Surrogate-model predictions

| crystal | theory | remark | work of separation W_sep [J m⁻²] |
|---|---|---|---|
| α-MoB-structured WB(110)/Al(111) interface | ML-estimated r2SCAN+rVV10 | this method has passed no lab check, and failed one on pairs that react | 2.74 |
| film of Pd2Si(11-21) on NaScO2(0001) | ML-estimated r2SCAN+rVV10 | this method failed a lab check: work of separation | 0.77 |
| film of Pd4S(001) on Ir3Si(001) | ML-estimated r2SCAN+rVV10 | - | 4.43 |
| film of Sc2C(10-10) on CuInSe2(103) | ML-estimated r2SCAN+rVV10 | this method failed a lab check: work of separation | 2.59 |
| film of cubic CdSe(111)A on cubic GeTe(111) | ML-estimated r2SCAN+rVV10 | - | 0.63 |
| film of BaZnF4(010) on SrBiO3(010) | ML-estimated r2SCAN+rVV10 | - | 0.91 |
| film of CoSn(10-10) on ThN(100) | ML-estimated r2SCAN+rVV10 | - | 2.26 |
| film of bcc W(111) on HfB2(10-11) | ML-estimated r2SCAN+rVV10 | - | 4.1 |
| film of TaN(11-20) (P-62m) on RbErS2(10-14) | ML-estimated r2SCAN+rVV10 | this method failed a lab check: work of separation | 0.66 |
| R-3c Cr2O3(0001) on R-3m B(10-11) | ML-estimated r2SCAN+rVV10 | - | 3.75 |
| film of HfN(100) on NdHg(110) | ML-estimated r2SCAN+rVV10 | - | 1.82 |
| film of AuSn4(001) on Co2AlSi2(0001) | ML-estimated r2SCAN+rVV10 | - | 1.69 |
| film of Pd2B(010) on YCo5(11-21) | ML-estimated r2SCAN+rVV10 | - | 3.74 |
| rock salt-structured KCl(110)/Sr(001) interface | ML-estimated r2SCAN+rVV10 | this method failed a lab check: a work of adhesion's change between two substrates | 0.36 |
| film of Ni3P(110) on PtGe2(010) | ML-estimated r2SCAN+rVV10 | - | 2.33 |
| film of NaBr(100) on AgInO2(01-12) | ML-estimated r2SCAN+rVV10 | - | 0.5 |